All values below are estimates from a machine-learned model of what the named method would give, not calculations or measurements. Some random noise has been added.

The surrogate r2SCAN data give the minimum segregation energy (interface minus semiconductor interior, at the most favourable site) for Sb substituting for Ge where amorphous AlLaO3 meets Ge(001) (remark: an idealized interface; a learned potential made the glass) as -0.2 eV.
The surrogate r2SCAN prediction for the segregation energy of the N_i defect at the plane of contact between PtGa2 (fluorite type) and Ge(111) (remark: an idealized interface) is about -0.7 eV.
The surrogate r2SCAN result for the bulk-to-interface transfer energy (dopant energy at the best interface site minus that in the semiconductor) of a substitutional Mg atom at the interface of Ge(001) with an overlayer of Nb (remark: an idealized interface) is about -1.86 eV.
The segregation energy (dopant energy at the best interface site minus that inside the semiconductor) obtained with surrogate r2SCAN for the Mo/Si(111) interface with C at a site normally held by Si (remark: an idealized interface) is -0.3 eV.
